At the ML-r²SCAN+rVV10 level, I41/amd Sn (110)/Fm-3m HoN (100) (remark: this method failed a lab check) shows a work of separation of 0.99 J/m².
At the ML-r²SCAN+rVV10 level, C2/m HgCdO2 (100)/C2/m Al2O3 (100) (remark: this method failed a lab check) shows a work of separation of 0.72 J/m².
At the ML-r²SCAN+rVV10 level, I4/mmm In (101)/Fm-3m Cu (100), fit 2 (remark: this method failed a lab check) shows a work of separation of 2.20 J/m².
According to ML-r²SCAN+rVV10, Pm-3m NdB6 (111)/Im-3m W (100) (remark: this method failed a lab check) has a work of separation of 3.66 J/m².
At the ML-r²SCAN+rVV10 level, Pnma Ca3SiO (100)/Fd-3m La2Zr2O7 (110) (remark: this method failed a lab check) shows a work of separation of 1.07 J/m².
At the ML-r²SCAN+rVV10 level, P-3m1 La2O3(0001) on P63/mmc Ti(0001) (remark: this method failed a lab check) shows a work of separation of 2.56 J/m².
According to ML-r²SCAN+rVV10, C2/m TaTe2 (20-1)/I-42d AgInTe2 (110) (remark: this method failed a lab check) has a work of separation of 0.21 J/m².
At the ML-r²SCAN+rVV10 level, P-6m2 WC (11-20)/Cmcm La3TaO7 (001) (remark: this method failed a lab check) shows a work of separation of 2.17 J/m².
According to ML-r²SCAN+rVV10, I-4 Ni3P (110)/I-42d AgGaSe2 (101) (remark: this method failed a lab check) has a work of separation of 1.23 J/m².
According to ML-r²SCAN+rVV10, Fm-3m Rb2TeCl6 (100)/P-3m1 ZrSe2 (0001) (remark: this method failed a lab check) has a work of separation of 0.17 J/m².
According to ML-r²SCAN+rVV10, Fd-3m YPt2(111) on I4/mcm Ta2Si(112) (remark: this method failed a lab check) has a work of separation of 4.03 J/m².
At the ML-r²SCAN+rVV10 level, P-3m1 HfTe2 (0001)/F-43m BN (110), fit 2 (remark: this method failed a lab check) shows a work of separation of 0.29 J/m².
At the ML-r²SCAN+rVV10 level, P-3m1 Ni2In3 (01-11)/P63/mmc MoSe2 (0001), fit 2 (remark: this method failed a lab check) shows a work of separation of 0.55 J/m².
According to ML-r²SCAN+rVV10, Im-3m W (110)/P41212 Ti5Si4 (100) (remark: this method failed a lab check) has a work of separation of 4.46 J/m².
At the ML-r²SCAN+rVV10 level, Fm-3m SrO (100)/I-42d CuGaSe2 (110) (remark: this method failed a lab check) shows a work of separation of 0.63 J/m².
At the ML-r²SCAN+rVV10 level, Pnma Ni2Si (001)/R-3c RhF3 (10-14) (remark: this method failed a lab check) shows a work of separation of 2.95 J/m².
According to ML-r²SCAN+rVV10, Pnma CaTiO3(100) on R32 Ga7Te10(01-12) (remark: this method failed a lab check) has a work of separation of 0.62 J/m².
According to ML-r²SCAN+rVV10, I4/mmm Sr4As2O(001) on Pnma Np(010) (remark: this method failed a lab check) has a work of separation of 1.32 J/m².
At the ML-r²SCAN+rVV10 level, R-3m PtCoO2 (0001)/P-3m1 Ti2O (0001) (remark: this method failed a lab check) shows a work of separation of 6.96 J/m².
At the ML-r²SCAN+rVV10 level, I4/mmm Na4OI2 (001)/P-43m Cu3TaSe4 (110) (remark: this method failed a lab check) shows a work of separation of 0.45 J/m².
According to ML-r²SCAN+rVV10, I41md NbP (001)/P63/mmc InGaO3 (0001) (remark: this method failed a lab check) has a work of separation of 3.18 J/m².
According to ML-r²SCAN+rVV10, P213 CoSi(110) on I41/a BaAu2O4(112) (remark: this method failed a lab check) has a work of separation of 3.90 J/m².
At the ML-r²SCAN+rVV10 level, I4/mmm Ba2ZrO4 (001)/P4/mmm TiAl (110) (remark: this method failed a lab check) shows a work of separation of 1.34 J/m².
According to ML-r²SCAN+rVV10, Pnma LaLuO3 (001)/Fd-3m Si (110), fit 2 (remark: this method failed a lab check) has a work of separation of 2.05 J/m².